1. C4H2O2SCl2 (C2/c, monoclinic): ML-r2SCAN estimated energy band gap 2.90 eV
2. RuSe2 (Pnnm), (010) surface: ML-r2SCAN surface energy per unit area 1.14 J/m²
3. (101) Y14ScZr surface (P4/mmm, tetragonal): ML-r2SCAN workfunction 3.17 eV
4. a-Nb (mass density 2.834 g cm⁻³): ML-r2SCAN+rVV10 (remark: a learned potential made the glass) E_form 0.30 eV atom⁻¹
5. cubic Bi12SiO20(110)/orthorhombic Ag2GeS3(100) heterojunction: ML-r2SCAN+rVV10 with HSE06 band edges ΔE_v (film relative to the substrate) -0.66 eV
6. junction between In0.375Ga0.625As0.125Sb0.875 and Mg0.875Zn0.125Se, coherently strained to (001)-oriented InP: ML-HSE06 + SOC (remark: this method failed a lab check) ΔE_v (first layer relative to the second layer) 2.53 eV
7. MoMn2Fe (F-43m, cubic): ML-r2SCAN E_f 0.16 eV atom⁻¹
8. Mg2ZrAg4Sn (P-62m), (10-10) surface: ML-r2SCAN surface energy per unit area 1.06 J/m²